Estimates for ideal, clean interfaces

According to ML-estimated r²SCAN+rVV10, WC-type MoP(10-11) grown on tetragonal V8N(110) has an interfacial work of separation of 4.72 J/m^2.

At the ML-estimated r²SCAN+rVV10 level, BiOCl(001) covered by Ti(0001) (remark: this method failed a lab check: a work of adhesion's change between two substrates) shows an interfacial work of separation of 2.15 J/m^2.

According to ML-estimated r²SCAN+rVV10, zinc-blende AlSb(111)B grown on hexagonal BN(0001) has an interfacial work of separation of 0.33 J/m^2.

According to ML-estimated r²SCAN+rVV10, α-Pa(110) grown on TaN(11-20) (P-62m) has an interfacial work of separation of 4.47 J/m^2.

At the ML-estimated r²SCAN+rVV10 level, P63/mcm Hf5Ge3(10-11) on P63/mmc Ti2InN(10-10) shows an interfacial work of separation of 2.01 J/m^2.

According to ML-estimated r²SCAN+rVV10, tetragonal Ta5Si3(110) grown on monoclinic SrBi2O4(100) (remark: this method failed a lab check: work of separation) has an interfacial work of separation of 1.55 J/m^2.

At the ML-estimated r²SCAN+rVV10 level, rhombohedral Bi(01-12) grown on tetragonal Ba4As2O(001) (remark: this method failed a lab check: work of separation) shows an interfacial work of separation of 0.78 J/m^2.

According to ML-estimated r²SCAN+rVV10, zircon-type CaCrO4(110) grown on tetragonal YPO4(110) has an interfacial work of separation of 0.93 J/m^2.

According to ML-estimated r²SCAN+rVV10, α-Ti2Se(100) grown on 1T-PtTe2(0001) has an interfacial work of separation of 1.72 J/m^2.

According to ML-estimated r²SCAN+rVV10, Pnma ZrPtGe(100) on Fm-3m Ag(110) has an interfacial work of separation of 2.61 J/m^2.

At the ML-estimated r²SCAN+rVV10 level, cubic V3Ge(110) grown on orthorhombic Pd3Te2(010) shows an interfacial work of separation of 3.95 J/m^2.

According to ML-estimated r²SCAN+rVV10, tetragonal W5Si3(110) grown on cubic RuSi(100) (remark: this method failed a lab check: work of separation) has an interfacial work of separation of 4.25 J/m^2.

According to ML-estimated r²SCAN+rVV10, Pm-3m LuMg(100) on P-4m2 Si3Ge(112) [diamond structure (110)] (remark: this method failed a lab check: work of separation) has an interfacial work of separation of 3.01 J/m^2.

According to ML-estimated r²SCAN+rVV10, Pm-3m ScPt3(111) on I4/mmm MoSi2(101) has an interfacial work of separation of 3.89 J/m^2.

According to ML-estimated r²SCAN+rVV10, trigonal Sc2C(01-11) grown on B27-TiB(210) has an interfacial work of separation of 3.1 J/m^2.

According to ML-estimated r²SCAN+rVV10, orthorhombic Si2N2O(110) grown on hexagonal AlN(0001)A has an interfacial work of separation of 2.47 J/m^2.

According to ML-estimated r²SCAN+rVV10, cubic BP(111)A grown on rhombohedral Al4C3(0001) has an interfacial work of separation of 1.77 J/m^2.

According to ML-estimated r²SCAN+rVV10, Cu3Au(111) on V-ended VB2(0001) (aluminium diboride structure) (remark: this method has passed no lab check, and failed one on pairs that react) has an interfacial work of separation of 4.08 J/m^2.

According to ML-estimated r²SCAN+rVV10, orthorhombic antiperovskite Sr3SiO(010) grown on cubic Lu2Ti2O7(100) has an interfacial work of separation of 2.25 J/m^2.

According to ML-estimated r²SCAN+rVV10, MgWO4(010) covered by Pb(111) (remark: this method failed a lab check: a work of adhesion's change between two substrates) has an interfacial work of separation of 0.39 J/m^2.

According to ML-estimated r²SCAN+rVV10, Pm-3m ScPd3(110) on Immm K2PtS2(011) (remark: this method failed a lab check: work of separation) has an interfacial work of separation of 1.11 J/m^2.

At the ML-estimated r²SCAN+rVV10 level, I41/amd YVO4(100) on R-3m KLaO2(0001) shows an interfacial work of separation of 0.53 J/m^2.

At the ML-estimated r²SCAN+rVV10 level, hexagonal LaZn5(0001) grown on hexagonal NbN(10-10) shows an interfacial work of separation of 2.07 J/m^2.

At the ML-estimated r²SCAN+rVV10 level, I41/a ZrGeO4(112) on P-421m BaS3(100) shows an interfacial work of separation of 0.69 J/m^2.

According to ML-estimated r²SCAN+rVV10, tetragonal VNi3(001) grown on orthorhombic NiGe(001) has an interfacial work of separation of 3.74 J/m^2.

According to ML-estimated r²SCAN+rVV10, tetragonal Co2B(110) grown on fcc Cu(100) has an interfacial work of separation of 3.61 J/m^2.

At the ML-estimated r²SCAN+rVV10 level, Pnma HfSi(001) on I4/mcm Mo5Si3(110) shows an interfacial work of separation of 3.43 J/m^2.

At the ML-estimated r²SCAN+rVV10 level, trigonal Ta2C(01-11) grown on AuCu3-type TmIn3(100) shows an interfacial work of separation of 2.67 J/m^2.

According to ML-estimated r²SCAN+rVV10, Na2O(111) covered by Li(110) (remark: this method failed a lab check: a work of adhesion's change between two substrates) has an interfacial work of separation of 0.62 J/m^2.

At the ML-estimated r²SCAN+rVV10 level, orthorhombic SrGd2O4(100) grown on rhombohedral RbLuO2(0001) shows an interfacial work of separation of 1.2 J/m^2.

According to ML-estimated r²SCAN+rVV10, orthorhombic TiSi(110) grown on orthorhombic K2Se3(010) (remark: this method failed a lab check: work of separation) has an interfacial work of separation of 2 J/m^2.

According to ML-estimated r²SCAN+rVV10, Mo2N(100) covered by Ni(111) (remark: this method has passed no lab check, and failed one on pairs that react) has an interfacial work of separation of 3.77 J/m^2.